Surrogate-model predictions

rutile SnO2 (P42/mnm), B_Sn-Sr_Sn complex; ML-estimated HSE06 (remark: shallow levels aren't counted); transition level above valence band (0/-1): 1.05 eV
wurtzite ZnO, complex of Si occupying one O site and the S-on-O substitution at nearest-neighbour separation; surrogate HSE06 (remark: shallow levels aren't counted); +2/+1 level relative to the VBM: 1.11 eV
monoclinic ZrO2, C_O substitutional defect and W occupying one Zr site on neighbouring sites; surrogate HSE06 (remark: shallow levels aren't counted); thermodynamic charge transition level (0/-1) from the valence band: 4 eV
2H-MoS2, Li_Mo substitution beside C in place of one S atom; surrogate HSE06 (remark: shallow levels aren't counted); -2/-3 thermodynamic level (from VBM): 1.36 eV